Machine-learning estimates, not calculations

At the ML-HSE06 hybrid DFT level, $\mathrm{Si_{Hf}}$-$\mathrm{Co_{i}}$ in baddeleyite-type HfO$_2$ shows a binding energy (positive if they attract) (between neutral defects) of 1.24 eV.